Surrogate-model predictions

## zinc-blende GaAs, Hf interstitial in charge state +4
estimated r2SCAN results
migration barrier: 2.02 eV

## BeO (P63mc), migration of interstitial Pd, wurtzite, charge +1
ML-predicted r2SCAN results
diffusion barrier: 1.04 eV

## Cu2O (Pn-3m), migration of interstitial N, cuprite, charge +3
ML-predicted HSE06 results
migration barrier: 1.06 eV

## MgO, +2 state of interstitial Pt atoms, rock-salt
ML-predicted r2SCAN results
activation energy for migration: 1.21 eV

## SnO2 (P42/mnm), diffusing Ta interstitials carrying total charge +2, rutile
surrogate r2SCAN results
rate-limiting migration barrier: 1.41 eV

## Al2O3 (C2/m), migration of interstitial C, θ-phase, charge 0
ML-predicted HSE06 results
hopping barrier for long-range diffusion: 1.46 eV

## tetragonal ZrO2, +3 state of the Sb interstitial
ML-estimated r2SCAN results
hopping barrier for long-range diffusion: 2.07 eV

## TiO2, +5 state of interstitially diffusing Ta, anatase
ML-HSE06 results
migration enthalpy: 2.24 eV

## SiC, O in interstitial configuration [-2], 3C
ML-predicted HSE06 results
hopping barrier for long-range diffusion: 3.1 eV

## β-Ga2O3 (#12), vanadium diffusing interstitially, charge state +2
ML-estimated DFT-r2SCAN results
migration barrier: 0.96 eV